Machine-learning estimates, not calculations

Si, complex of a Be substitutional and a Fe interstitial (Be_Si–Fe_i) by estimated HSE06 (remark: shallow levels aren't counted) -> (0/−) charge transition level below the CBM 0.78 eV
β-Si3N4, complex of a Ga-for-Si substitution and a C interstitial (Ga_Si–C_i) by ML-HSE06 (remark: shallow levels aren't counted) -> (2−/3−) charge transition level below the CBM 1.26 eV